Estimates, from a fitted model

# ML-estimated melting temperature T_m [K]; ML-estimated volume modulus [GPa]; ML-estimated characteristic Debye temperature [K]; ML-estimated isotropic shear modulus [GPa]; ML-estimated volume per atom [Å³/atom]
Sn₀.₉₈₂₄Te₀.₉Se₀.₁, 988, 38.8, 198, 21.2, 31
Sn₃ClH₇N₆, 790, 39.2, 328, 21.9, 11.9
Fe₇₁Ge₂₉, 1380, 140, 377, 55, 12.3
K₂BaSi₅O₁₂, 1432, 54, 443, 32.3, 14.9
Sc₂Zn₁₇, 1106, 90, 386, 56, 15.4
Co(IO₃)₃, 739, 35.0, 254, 20.9, 14.6
YPd₃Se₄, 1358, 97, 219, 24.9, 20
SmLu₃Br₁₂, 1083, 19.1, 139, 9.5, 34
PbSe₀.₇₄S₀.₂₆, 1307, 52, 168, 26.9, 28
Er26In9Au8, 1524, 73, 190, 31.3, 26
Cs₃SmBr₆, 1054, 12.6, 114, 6.0, 43
NaSeSiN, 1144, 49.7, 330, 26.8, 18.3
BiRhO₃, 1418, 164, 347, 62, 12.3
Cs₁.₁₈K₀.₈₂, 322, 2.34, 50.5, 0.84, 99
CdGaSbSe, 1138, 55, 218, 23.6, 28
Cs₈Ge₃PtCl₂₄, 744, 11.6, 139, 6.2, 30